crystal & space group & system & functional & remark & result \\
\hline
hexagonal TaSr$_{2}$ & P6$_{2}$22 & (0001) slab & an ML model of the study of adsorption in HSE06 (starting from r2SCAN's structures) & - & HSE06 adsorption energy of Cl -3.0 eV \\
TaPt3Si6 & P-4c2 & - & ML-HSE & - & estimated band gap E$_{g}$ 0.0 eV \\
orthorhombic TlRhS$_{3}$ & Pnma & - & ML-r2SCAN and PBEsol+U & - & low-frequency dielectric constant 27 \\
hexagonal BaFeO$_{3}$ & P6$_{3}$/mmc & (0001) slab & ML-r²SCAN & - & E$_{surf}$ 1.1 J m-2 \\
Cu4W3MoO16 & Cc & - & ML-r2SCAN+U & - & bulk elastic modulus 103 GPa \\
HfAgIn4 & P4/mmm & - & ML-r²SCAN & - & modulus of rigidity (G) 31 GPa \\
film of In(101) on V-terminated SrVO$_{3}$(001) & - & - & ML-r2SCAN+rVV10 & this method failed a lab check & ideal work of separation (W$_{sep}$) 0.8 J m-2 \\
Cs2KAsO4 & P21/m & - & ML-r²SCAN & - & m$_{h}$* 11 mₑ \\
triclinic C$_{7}$H$_{11}$ClVN$_{2}$O & P$\bar{1}$ & - & ML-HSE & - & estimated band gap E$_{g}$ 3.6 eV \\
tetragonal Ir$_{4}$Be$_{3}$Si & I4/mmm & (100) slab & ML-r²SCAN & - & E$_{surf}$ 2.6 J m-2 \\
Mg3MoIr4 & Pmmm & - & ML-r²SCAN & - & estimated band gap E$_{g}$ 0.0 eV \\
triclinic KZr$_{4}$In$_{3}$Cl$_{12}$ & P$\bar{1}$ & - & ML-r2SCAN+rVV10 & - & enthalpy of formation -1.8 eV per atom \\
P63/mmc C(0001) on I41/amd LuPO4(100) & - & - & ML-r2SCAN+rVV10 with HSE06 band edges & this method failed a lab check & n-type barrier height 3.6 eV \\
rooseveltite (bismuth orthoarsenate) & - & H$_\text{i}$, defect formation energy minimized over growth conditions & ML-r2SCAN with HSE06 band edges & further charges may be stable & formation energy (E$_{F}$ = E$_{g}$/2) 0.4 eV \\
a-Si$_{31.7}$Zr$_{3.5}$O$_{53.8}$N$_{11}$ & - & - & ML-r²SCAN & a learned potential made the glass & total dielectric constant (electronic + ionic) 5.4 \\
hexagonal Pd$_{6}$SnSi$_{2}$ & P$\bar{6}$ & - & ML-r²SCAN & - & estimated band gap E$_{g}$ 0.0 eV \\